Surrogate-model predictions

Within ML-r2SCAN, B_Ta–V_Ta pair in Ta (space group Im-3m) (bcc) is found to have a long-range migration barrier of 1.32 eV.

Interstitial Mo [+2] in SiC (space group F-43m) (3C) was studied in surrogate r2SCAN, where its migration enthalpy equals 2.24 eV.

Interstitial N atoms in the +3 charge state in CaF2 (fluorite-type) was studied in estimated r2SCAN, where its migration energy equals 0.9 eV.

Within ML-predicted HSE06, the interstitial Pd atom with charge 0 in cubic BN is found to have a migration barrier of 0.95 eV.